Approximate values: calculated results with some random noise added.

For Zn interstitial migration in rock-salt magnesium oxide (q=+2), we find the approximate HSE E$_m$ (3D) to be about 0.92 eV.
If approximate HSE is used for Hf interstitial migration in diamond-cubic silicon (q=+1, unpaired electrons: 3) (remark: If the spin changes on the way, to 1 unpaired electrons, the barrier in r2SCAN could be as low as 2.18 eV; If the spin changes on the way, to 1 unpaired electrons, the barrier in HSE06 could be as low as 2.21 eV), the resulting E$_m$ (3D) is about 2.65 eV.
Density functional theory with approximate HSE puts the E$_m$ (3D) for migration of the S$_{\mathrm{O}}$–V$_{\mathrm{O}}$ pair in zircon-type hafnium silicate (q=0) (remark: At the highest saddle the closed shell isn't the lowest electronic state) at 4.0 eV.
The approximate HSE value of the E$_m$ (3D) for N interstitial migration in tetragonal strontium titanate (q=-1) is about 1.05 eV.
According to approximate r²SCAN, the migration barrier height along [0 0 1] for Ge migration by the interstitial mechanism in SiO2 (P3221, α-quartz, charge 0) (remark: r2SCAN's barrier changed by +0.38 eV from the smaller supercell to the larger, so it may not be converged in the cell's size; The lowest form's or the saddle's largest moves, in the smaller cell and then in HSE06, add up to over 0.8 Å, so HSE06's value is less sure) equals 1.22 eV.
This section concerns Ru migration by the interstitial mechanism in MoS2 (P63/mmc, bulk 2H, charge 0) (remark: At the highest saddle the closed shell isn't the lowest electronic state; If the spin changes on the way, to 2 unpaired electrons, the barrier in r2SCAN could be as low as 0.87 eV; If the spin changes on the way, to 2 unpaired electrons, the barrier in HSE06 could be as low as 0.78 eV), whose migration barrier in the (0 0 1) plane in approximate HSE is 1.28 eV.
